yttrium in tantalum at 600 K
functional: ML-DFT-r2SCAN
grain boundary segregation free energy: -0.96 eV

Zn2IrRh3 [#225]
functional: ML-DFT-r2SCAN
estimated band-gap energy: 0.00 eV

W2Ir15CoGa [#12]
functional: ML-DFT-r2SCAN
heat of formation: -0.17 eV/atom

monolayer GaS on ZrSiTe
functional: ML-r2SCAN+rVV10 with HSE06 band edges
remark: this method failed a lab check
Schottky barrier Φn: 1.33 eV

Li2CrSiO4 [C2/m], at 300 K
functional: ML-r2SCAN+U
lattice thermal conductivity κl in the absence of isotopic disorder: 11.8 W/(m·K)

Ni(111)/1L α-In2Se3 (octahedral In down) junction
functional: ML-r2SCAN+rVV10
work of adhesion W_adh for rigid separation: 1.91 J m-2

ordered Cs0.75Rb2.25NbTe4 [#62], (0 0 1) facet
functional: ML-r2SCAN+rVV10
surface energy σ: 0.24 J m-2

amorphous Ge26Sb20Te54
functional: ML-r2SCAN with HSE06's shift
remark: a learned potential made the glass; this method failed a lab check
estimated Tauc gap: 0.52 eV